README: all listed values are machine-learned estimates of what the stated method would give and should not be cited as calculations or measurements. Some random noise has been added.

Property: work of adhesion (energy per area to part the interface into relaxed surfaces, leaving the impurity where the energy is lower); system: K(110) in contact with YB6(111) (calcium hexaboride structure) across an interface containing C at a coverage of 2.25 ML (remark: not checked against measurements); surrogate r²SCAN value: 0.6 J m⁻².
The predicted pair binding energy (neutral pair from neutral constituents, > 0 is attractive) for a Ti_Si-Ba_Si pair in diamond cubic Si, using surrogate HSE06, is 2.8 eV.
At the surrogate r²SCAN level, the best-site segregation energy for the F interstitial at the interface of amorphous CaO on Si(100) (remark: an idealized interface; a learned potential made the glass) is -1.6 eV.
The short answer is that the surrogate HSE06 association energy (positive = bound) for neutral pair from neutral constituents for the titanium-strontium pair (Ti_i–Sr_Zr) in tetragonal ZrSiO4 (zirconium silicate) (I41/amd, no. 141) is 7.6 eV.
The surrogate HSE06 value of the E_bind (neutral pair from neutral constituents, positive = bound) for the (Cd_Ge–Cr_i) defect complex in diamond-cubic germanium (Fd-3m) is 1.6 eV.
Note that the surrogate r²SCAN interfacial work of separation for Rh(001) on HfO2(001) (tetragonal zirconia structure) with an amount of O equivalent to 3/4 ML where the two meet (remark: not checked against measurements) is about 0.37 J m⁻².
